Surrogate-model predictions

CoSn2 (110) [I4/mcm] grown on SrSn (010) [Cmcm]; surrogate r²SCAN+rVV10; interface separation energy: 1.32 J m-2